Estimates, from a fitted model

compound | ML-estimated ionization energy [electron volts]
LiEuPIr2O8 5.85
HfH6CNBr3 6.50
CaCuFS 4.94
Sr2AgBr5 6.99
CoPPtS4 6.45
Ga2SnSe2Br16 7.36
CdAg2GeTe4 5.58
BeGeP3N7 7.35
Cs3N 2.52
Sr2CaAs2 3.48
Sn0.91Cu0.09S2 5.94
Rb5Se3 3.22
Zn0.986Te0.7399Se0.0151Sb0.259 5.44